Predictions of a model fitted to DFT:

SrCaMg4BiSb3 (C2/c), (010) surface by ML-r2SCAN → ionization energy 4.0 eV
CrOF (P21/c), (100) surface by ML-r²SCAN+rVV10 → ionization energy 6.4 eV